barium lanthanum cobalt sulfide (BaLa₂CoS₅) (I4/mcm)
functional: ML-HSE06
predicted energy gap: 2.20 eV

Pd5C3Bi (Fm-3)
functional: ML-HSE06
predicted energy gap: 0.00 eV

Ni-Cu compound Ni₆Cu (C2/m)
functional: ML-HSE06
predicted energy gap: 0.00 eV

copper palladium sulfide (CuPd₂S₄) (Fd3̄m)
functional: ML-HSE06 with spin-orbit coupling
predicted energy gap: 0.00 eV

CsTe2Br4 (P-1)
functional: ML-HSE06
predicted energy gap: 1.59 eV

potassium neptunium fluoride (K₄NpF₁₀) (I4/m)
functional: ML-HSE06
predicted energy gap: 2.28 eV

Na3Ce3InS8 (R-3m)
functional: ML-HSE06
predicted energy gap: 0.00 eV

FrSnAs₂P₃ (P6₃)
functional: ML-HSE06
predicted energy gap: 1.42 eV

barium terbium palladium oxide (BaTb₂PdO₆) (C2/c)
functional: ML-HSE06
remark: 4f levels left out
predicted energy gap: 3.17 eV

HgMoN2 (I41/amd)
functional: ML-HSE06
predicted energy gap: 0.00 eV

Ga₈SbAs₇ (Pmm2)
functional: ML-GW (G0W0 from r2SCAN)
predicted energy gap: 0.98 eV

C₁₂H₁₁CdN₉O₃ (C2)
functional: ML-HSE06
predicted energy gap: 4.67 eV

sodium uranium titanium sulfide (Na₃UTi₂S₆) (C2/m)
functional: ML-HSE06
predicted energy gap: 0.75 eV

La-Y-Ni-Al compound LaYNi₂Al₄ (Amm2)
functional: ML-HSE06
predicted energy gap: 0.00 eV

Co₅(TeO₃)₄Br₂ (C2/c)
functional: ML-HSE06
predicted energy gap: 3.88 eV

lithium tin telluride (Li₂SnTe₂) (R3̄m)
functional: ML-HSE06+D3
predicted energy gap: 1.46 eV

In₂Ga₃Ag₃Te₃S₆ (Pna2₁)
functional: ML-HSE06
predicted energy gap: 1.87 eV

AcI₂F (R3m)
functional: ML-HSE06
predicted energy gap: 4.14 eV

InPO₄ (indium phosphate) (R3̄)
functional: ML-GW (G0W0 from r2SCAN)
predicted energy gap: 6.32 eV

CaSbO₃ (P2₁/c)
functional: ML-HSE06
predicted energy gap: 2.44 eV

Y7AlGe8Te28 (C2)
functional: ML-PBE0
predicted energy gap: 1.53 eV

C13F11CuNO4 (Cc)
functional: ML-HSE06
predicted energy gap: 3.27 eV

lutetium nickel oxide (LuNi₇O₁₂) (Im3̄)
functional: ML-HSEsol
predicted energy gap: 0.00 eV

cesium calcium indium bromide (CsCa₃InBr₆) (I4̄)
functional: ML-HSE06
predicted energy gap: 3.66 eV

La₁₁BiPdPt₂Rh₄ (I4̄2m)
functional: ML-HSE06
predicted energy gap: 0.00 eV

CsHf2Nb3O12 (R-3m)
functional: ML-evGW0
predicted energy gap: 5.16 eV

Ag2ZnSiSe4 (Pna21)
functional: ML-HSE06
predicted energy gap: 2.01 eV

barium yttrium cadmium sulfide (Ba₂Y₆Cd₂S₁₃) (P3m1)
functional: ML-HSE06
predicted energy gap: 2.65 eV

Mg₆PO₈ (Pmma)
functional: ML-HSE06
predicted energy gap: 2.28 eV

ZrGe₁₂Os₇ (Cc)
functional: ML-G0W0 with spin-orbit coupling
predicted energy gap: 0.71 eV

strontium vanadium lead oxide (Sr₃V₂Pb₅O₁₃) (Ima2)
functional: ML-HSE06
predicted energy gap: 3.54 eV

RbHo₂AsTe₂ (P3̄m1)
functional: ML-HSE06
remark: 4f levels left out
predicted energy gap: 0.90 eV